According to ML-r2SCAN, a-Sn0.55In0.25Ti0.15Ga0.05O1.85 (remark: a learned potential made the glass) has a static dielectric constant of 16.1. At the ML-r2SCAN level, a-Y0.35Zr0.33Si0.32O1.82 (remark: a learned potential made the glass) shows a static dielectric constant of 14.6.